YMg2Hf2N5 [C2/m], (010) surface by ML-r2SCAN meta-GGA -> γ<sub>surf</sub> 1.56 J m⁻²
BiCSc<sub>2</sub> [No. 166], (0001)-oriented surface by ML-r2SCAN meta-GGA -> γ<sub>surf</sub> 0.91 J m⁻²